Estimated by a model fitted to DFT

ZnO, Mn-Ti pair (Mn_Zn–Ti_Zn) / ML-predicted HSE06 / binding energy (positive if they attract) (between neutral defects) 0.3 eV
baddeleyite (ZrO2), Ga-Zr pair (Ga_Zr–Zr_i) / ML-HSE06 / binding energy (positive if they attract) (Fermi level at the conduction band's bottom) 1.3 eV
zinc-blende InP (F-43m), Zr on In's site next to a vacancy of In / estimated HSE06 / binding energy (positive if they attract) (Zr_In(+1) + v_In(0) → Zr_In–v_In(+1)) 0.15 eV
zinc blende Si0.5Ge0.5, F-Na pair (F_i–Na_i), alloy in an ordered configuration / ML-estimated HSE06 / binding energy (positive if they attract) (F_i(-1) + Na_i(+1) → F_i–Na_i(0)) 0.56 eV
ordered Hf0.5Zr0.5O2 (Pc), N-Cr pair (N_O–Cr_i), alloy in an ordered configuration / ML-estimated HSE06 / binding energy (positive if they attract) (N_O(-1) + Cr_i(+3) → N_O–Cr_i(+2)) 1.47 eV
GaN, Cr-Li pair (Cr_i–Li_i) / estimated HSE06 / binding energy (positive if they attract) (Fermi level at mid-gap) -0.25 eV
fluorite CeO2, F-I pair (F_O–I_O) / ML-HSE06 / binding energy (positive if they attract) (F_O(+1) + I_O(+1) → F_O–I_O(+2)) 0.26 eV
monoclinic HfO2, F-Se pair (F_O–Se_O) / ML-predicted HSE06 / binding energy (positive if they attract) (between neutral defects) 0.51 eV
α-SnO, C-Zr pair (C_O–Zr_Sn) / estimated HSE06 / binding energy (positive if they attract) (Fermi level at mid-gap) 0.01 eV
Ge, S-Zn pair (S_Ge–Zn_Ge) / estimated HSE06 / binding energy (positive if they attract) (S_Ge(+2) + Zn_Ge(-2) → S_Ge–Zn_Ge(0)) 1.73 eV
β-Ga2O3 (C2/m), Ti-Mn pair (Ti_Ga–Mn_i) / ML-HSE06 / binding energy (positive if they attract) (Ti_Ga(0) + Mn_i(0) → Ti_Ga–Mn_i(0)) 0.2 eV
GaAs, Ti-As pair (Ti_Ga–As_i) / surrogate HSE06 / binding energy (positive if they attract) (between neutral defects) 1.01 eV
sapphire (Al2O3), vacancy-Cu pair (v_Al–Cu_i) / ML-predicted HSE06 / binding energy (positive if they attract) (v_Al(0) + Cu_i(+2) → v_Al–Cu_i(+2)) 2.79 eV
rutile SnO2, O-C pair (O_Sn–C_i) / ML-estimated HSE06 / binding energy (positive if they attract) (between neutral defects) 5.09 eV
alpha-quartz SiO2, As-Hf pair (As_Si–Hf_Si) / estimated HSE06 / binding energy (positive if they attract) (As_Si(+1) + Hf_Si(0) → As_Si–Hf_Si(+1)) 0.26 eV
h-BN (P63/mmc), Lu-H pair (Lu_B–H_i) / surrogate HSE06 / binding energy (positive if they attract) (Lu_B(0) + H_i(-1) → Lu_B–H_i(-1)) 1.19 eV
2H-WSe2 (P63/mmc), Be dopant on a W site neighboring vanadium in an interstitial position / estimated HSE06 / binding energy (positive if they attract) (Fermi level at the conduction band's bottom) 2.6 eV
beta-Si3N4 (P63/m), P on Si's site next to Sc on Si's site / ML-predicted HSE06 / binding energy (positive if they attract) (P_Si(-1) + Sc_Si(-1) → P_Si–Sc_Si(-2)) -0.02 eV
fluorite CaF2, Nb-Te pair (Nb_Ca–Te_F) / surrogate HSE06 / binding energy (positive if they attract) (Nb_Ca(-1) + Te_F(-1) → Nb_Ca–Te_F(-2)) 0.96 eV
InGaZnO4 (P2/m), La on Ga's site next to interstitial Co, an ordered alloy / ML-HSE06 / binding energy (positive if they attract) (between neutral defects) 0.13 eV
4H-SiC, B-Te pair (B_C–Te_C) / ML-predicted HSE06 / binding energy (positive if they attract) (between neutral defects) 2.54 eV
wurtzite AlN (P63mc), Sr on Al's site next to a vacancy of Al / surrogate HSE06 / binding energy (positive if they attract) (Sr_Al(0) + v_Al(+1) → Sr_Al–v_Al(+1)) 2.25 eV
rutile TiO2, Cl-Te pair (Cl_O–Te_O) / ML-HSE06 / binding energy (positive if they attract) (between neutral defects) 0.11 eV
GaP, Si-Cu pair (Si_Ga–Cu_i) / ML-estimated HSE06 / binding energy (positive if they attract) (Si_Ga(+1) + Cu_i(+1) → Si_Ga–Cu_i(+2)) -0.29 eV
ZnSe, Cl-S pair (Cl_Se–S_Se) / estimated HSE06 / binding energy (positive if they attract) (between neutral defects) 0.07 eV
Cu2O (Pn-3m), interstitial H next to interstitial vanadium (V, which isn't a vacancy) / ML-HSE06 / binding energy (positive if they attract) (H_i(0) + vanadium_i(+1) → H_i–vanadium_i(+1)) 1.38 eV
MgO, Zr-Fe pair (Zr_Mg–Fe_i) / ML-predicted HSE06 / binding energy (positive if they attract) (Zr_Mg(+1) + Fe_i(0) → Zr_Mg–Fe_i(+1)) 0.57 eV
C (Fd-3m), N-Na pair (N_C–Na_i) / ML-HSE06 / binding energy (positive if they attract) (N_C(+1) + Na_i(+1) → N_C–Na_i(+2)) -1.13 eV
zircon-type HfSiO4, In-Sc pair (In_Hf–Sc_Hf) / ML-HSE06 / binding energy (positive if they attract) (In_Hf(-1) + Sc_Hf(-1) → In_Hf–Sc_Hf(-2)) -0.35 eV
Si2N2O (Cmc21), Sn-vacancy pair (Sn_Si–v_N) / ML-HSE06 / binding energy (positive if they attract) (Sn_Si(0) + v_N(+1) → Sn_Si–v_N(+1)) 1.87 eV
Si, Cd-P pair (Cd_Si–P_Si) / ML-predicted HSE06 / binding energy (positive if they attract) (Fermi level at mid-gap) 1.18 eV
bixbyite In2O3, C-Lu pair (C_In–Lu_In) / ML-estimated HSE06 / binding energy (positive if they attract) (between neutral defects) 0.36 eV